Task: estimate the ML-r²SCAN result for Dy3Rh3Ga8 (Immm) (remark: 4f levels left out).
Answer: predicted band gap 0.00 eV

Task: estimate the ML-HSE06 result for Sc2GeTe4 (R-3m).
Answer: predicted band gap 1.20 eV

Task: estimate the ML-r²SCAN result for Nb2FeSr (R-3m).
Answer: modulus of elasticity in shear 25.4 GPa

Q: What does ML-PBEsol give for Al6NiMg5 (C2/m)?
A: The predicted band gap is 0.00 eV.